# Surrogate-model predictions for materials that may not exist (not calculations)

crystal  symmetry  method  longitudinal sound speed [km/s]
CoSb2O4  P42/m  ML-r2SCAN+U  3.87